Estimates for ideal, clean interfaces

Q: What does surrogate r2SCAN+rVV10 give for Fm-3m Rh(100) on R-3m RbHoS2(0001) (remark: this method failed a lab check: work of separation)?
A: The work of separation is 0.44 J/m².

Q: What does surrogate r2SCAN+rVV10 give for R-3 ZnPtF6(12-32) on R-3c Al2O3(0001)?
A: The work of separation is 0.9 J/m².

Task: estimate the surrogate r2SCAN+rVV10 result for the Ru(0001) [P6₃/mmc]/Ni₃N(101̄1) [P6₃22] interface.
Answer: work of separation 4.34 J/m²

Task: estimate the surrogate r2SCAN+rVV10 result for Pnma MoGe2(101) on P42/mnm MoO2(001).
Answer: work of separation 2.06 J/m²

Task: estimate the surrogate r2SCAN+rVV10 result for P3121 IrGe4(10-10) on I4/mcm Ni2B(101).
Answer: work of separation 3.03 J/m²

Task: estimate the surrogate r2SCAN+rVV10 result for Pm-3m HoHg(100) on I4/mcm Zr2Ni(101).
Answer: work of separation 2.97 J/m²

Q: What does surrogate r2SCAN+rVV10 give for the ZrRu(111) [Pm3̄m]/AuZn(110) [Pm3̄m] interface?
A: The work of separation is 3.6 J/m².

Q: What does surrogate r2SCAN+rVV10 give for Pm-3m ThRh3(111) on Ccce AuSn4(001)?
A: The work of separation is 2.73 J/m².

Task: estimate the surrogate r2SCAN+rVV10 result for Fm-3m PrH2(110) on P-3m1 PtSe2(0001).
Answer: work of separation 1.22 J/m²

Task: estimate the surrogate r2SCAN+rVV10 result for the Ti₄O₅(100) [I4/m]/TaAs₂(101̄) [C2/m] interface.
Answer: work of separation 2.09 J/m²

Q: What does surrogate r2SCAN+rVV10 give for the Cu(110) [Fm3̄m]/ZrSi(111) [Cmcm] interface?
A: The work of separation is 2.86 J/m².

Q: What does surrogate r2SCAN+rVV10 give for the MnPd(110) [P4/mmm]/BeS(111)B [F4̄3m] interface (remark: this method failed a lab check: work of separation)?
A: The work of separation is 1.22 J/m².

Q: What does surrogate r2SCAN+rVV10 give for the CoSi₂(111) [Fm3̄m]/BiVO₄(110) [C2/c] interface (remark: this method failed a lab check: work of separation)?
A: The work of separation is 1.05 J/m².

Task: estimate the surrogate r2SCAN+rVV10 result for Zr-terminated SrZrO₃(101) with a Tl(0001) overlayer (remark: this method failed a lab check: a work of adhesion's change between two substrates).
Answer: work of separation 0.62 J/m²

Task: estimate the surrogate r2SCAN+rVV10 result for the Ti₂Se(100) [Pnnm]/Ti₃InN(110) [Pm3̄m] interface.
Answer: work of separation 3.27 J/m²

Q: What does surrogate r2SCAN+rVV10 give for C2/c Cu6Sn5(001) on Pm-3m YbHg(100)?
A: The work of separation is 2.33 J/m².

Task: estimate the surrogate r2SCAN+rVV10 result for the InSe(0001) [R3m]/TlErS₂(0001) [R3̄m] interface.
Answer: work of separation 0.2 J/m²

Task: estimate the surrogate r2SCAN+rVV10 result for Cmcm Sr2Ta2O7(010) on Fm-3m NaCl(110).
Answer: work of separation 0.67 J/m²

Task: estimate the surrogate r2SCAN+rVV10 result for Fm-3m Ag(110) on I4/m Hf5Te4(110).
Answer: work of separation 1.27 J/m²

Q: What does surrogate r2SCAN+rVV10 give for Al(111) on ReB2(11−20) (rhenium diboride structure) (remark: this method has passed no lab check, and failed one on pairs that react)?
A: The work of separation is 3.65 J/m².

Q: What does surrogate r2SCAN+rVV10 give for the Nb₃Si₂(111) [P4/mbm]/Sn(100) [I4₁/amd] interface?
A: The work of separation is 2.55 J/m².

Q: What does surrogate r2SCAN+rVV10 give for the Na(110) [Im3̄m]/ScF₃(100) [Pm3̄m] interface (remark: this method failed a lab check: work of separation)?
A: The work of separation is 0.63 J/m².

Task: estimate the surrogate r2SCAN+rVV10 result for BaF₂(110) with a Cu(001) overlayer (remark: this method failed a lab check: a work of adhesion's change between two substrates).
Answer: work of separation 0.44 J/m²

Q: What does surrogate r2SCAN+rVV10 give for the AuSn(101̄0) [P6₃/mmc]/Hf₃Si₂(100) [P4/mbm] interface?
A: The work of separation is 2.68 J/m².

Q: What does surrogate r2SCAN+rVV10 give for Im-3m Ta(110) on Pm-3m K3OI(100) (remark: this method failed a lab check: work of separation)?
A: The work of separation is 1.85 J/m².

Task: estimate the surrogate r2SCAN+rVV10 result for the Co(111) [Fm3̄m]/Nb₅Se₄(110) [I4/m] interface.
Answer: work of separation 2.25 J/m²

Q: What does surrogate r2SCAN+rVV10 give for the HfTe₂(0001) [P3̄m1]/RbSmO₂(101̄4) [R3̄m] interface (remark: this method failed a lab check: work of separation)?
A: The work of separation is 0.48 J/m².

Task: estimate the surrogate r2SCAN+rVV10 result for the Sc₃InN(100) [Pm3̄m]/Co₂Al₉(001) [P2₁/c] interface.
Answer: work of separation 2.99 J/m²

Q: What does surrogate r2SCAN+rVV10 give for R-3m CaUO4(01-12) on P-3m1 Ge2Sb2Te5(0001)?
A: The work of separation is 0.25 J/m².

Q: What does surrogate r2SCAN+rVV10 give for the CuAu(110) [P4/mmm]/Ir₂P(100) [Fm3̄m] interface?
A: The work of separation is 3.54 J/m².

Q: What does surrogate r2SCAN+rVV10 give for the Pd(110) [Fm3̄m]/Sr₃Sn₂O₇(100) [Cmcm] interface (remark: this method failed a lab check: work of separation)?
A: The work of separation is 1.21 J/m².

Q: What does surrogate r2SCAN+rVV10 give for the Co(100) [Fm3̄m]/Hf₂S(0001) [P6₃/mmc] interface?
A: The work of separation is 4.55 J/m².